Machine-learning estimates for possibly hypothetical materials:

amorphous Al0.43Y0.4Si0.1Ti0.07O1.585; an ML model of a learned potential; density: 3.9 g/cm3
monoclinic Li12Se3SO18 [P21]; ML-HSE06; estimated electronic band gap: 5.9 eV
ZnMgSe (37.5% Zn)–InGaP (68.75% In) heterointerface on InP(001); ML-HSE06+SOC (remark: this method failed a lab check); VBO (Zn0.375Mg0.625Se relative to In0.6875Ga0.3125P): -1.0 eV
amorphous SiO2/HfO2 with an oxide layer of 75% Th and 25% Ca; ML-r²SCAN (remark: a learned potential made the glass; this method failed a lab check; the HfO2 is largely crystalline); V_th shift: -0.54 V
tau-Ni20AlB14(210); ML-PBEsol; E_vac − E_F: 5.1 eV
Na4PrSi2IO11 [Cm]; ML-r²SCAN; high-frequency dielectric constant ε_∞ (r2SCAN): 2.8
monoclinic LiLa3Ti2O9 [P21/c]; ML-r²SCAN; conduction-band effective mass: 3 m0
amorphous Bi50Ta37Zr13 oxide; ML-r²SCAN with HSE06's shift (remark: a learned potential made the glass; this method failed a lab check); estimated Tauc gap energy E_T: 3.9 eV
cubic KZnF3(100)/trigonal Te(10-10) stack; ML-r²SCAN+rVV10 with HSE06 band edges; VBO (KZnF3 relative to Te): -3.1 eV
tetragonal Ti4P3 [I4/mmm]; ML-r²SCAN; plasma energy ħω_p (r2SCAN): 3.4 eV
K0.5Na0.5SbO3/K0.5Ag0.5TaO3 on AgNbO3(001); an ML model of a dielectric-dependent hybrid+SOC (remark: this method failed a lab check); CBO (K0.5Ag0.5TaO3 relative to K0.5Na0.5SbO3): 2.0 eV
Ta2Mg [P42/mnm], (110) surface; ML-r²SCAN; surface formation energy: 1.9 J/m^2
monoclinic YMg9Zn3 [C2/m]; ML-r²SCAN; formation energy from the elements: -0.1 eV per atom
monoclinic CaInO(AsO4) [C2/c], (100) slab, from the bulk band edges; ML-r²SCAN; E_vac − E_VBM: 7.1 eV
monoclinic Sr3YCu2Ga2O10(10-1) [P21]; ML-r²SCAN; surface formation energy: 1.2 J/m^2
rhombohedral LiNbO3 [R-3], Li antisite on the Nb site; ML-r²SCAN with HSE06 band edges (remark: further charges may be stable); donor level (+1/0) above E_v: 1.9 eV
orthorhombic BaY4Si2Ni2Rh10 [Pmmm]; ML-r²SCAN; plasma frequency: 2.9 eV
Ba2TiSi2O8 [P4bm], Zn on Ti's site; ML-HSE06 (remark: further charges may be stable); acceptor level (0/-1) above E_v: 1.7 eV
rhombohedral BaZrO3(01-12) [R-3c], from the bulk band edges; ML-HSE06; E_vac − E_VBM: 5.5 eV
tetragonal CdGaInSiAs4(210) [P-421m]; ML-r²SCAN; surface formation energy: 0.7 J/m^2
film of Ru(0001) on zircon-structured ScPO4(100); ML-r²SCAN+rVV10 with HSE06 band edges; n-SBH: 2.3 eV
amorphous (Al2O3)0.389(SiO2)0.542(BaO)0.069; ML-r²SCAN (remark: a learned potential made the glass); static relative permittivity ε_r: 6.6
monoclinic TiW2O8(001) [C2/m]; ML-r²SCAN; E_vac − E_VBM: 9.1 eV
amorphous B28Co11Mo58W3; ML-r²SCAN (remark: a learned potential made the glass; the modulus is about 15% above a fully relaxed glass's); E: 234 GPa